InxAl1−xP (x = 0.3125)/GaAs1−xPx (x = 0.4375) heterostructure (substrate: InAs(001)) | ML-HSE06 with spin–orbit coupling (remark: this method failed a lab check) | hole barrier from the first layer into the second: -0.6 eV
AlxGa1−xN (x = 0.1875)/In0.1875Al0.5625Ga0.25N heterostructure (substrate: AlN(10−10)) | ML-HSE06 with spin–orbit coupling (remark: this method failed a lab check) | hole barrier from the first layer into the second: 0.0 eV
InAs1−xPx (x = 0.5625)/Al0.75Ga0.25As0.375Sb0.625 heterostructure (substrate: InP(001)) | ML-HSE06 with spin–orbit coupling (remark: this method failed a lab check) | hole barrier from the first layer into the second: -0.4 eV
aluminum arsenide/InxAl1−xP (x = 0.8125) heterostructure (substrate: InP(001)) | ML-HSE06 with spin–orbit coupling (remark: this method failed a lab check) | hole barrier from the first layer into the second: 0.1 eV